Machine-learning estimates, not calculations

* 3C-SiC, Cl_C substitutional defect and substitutional Pt on the C site side by side: ML-predicted HSE06 binding energy in the neutral charge state 2.09 eV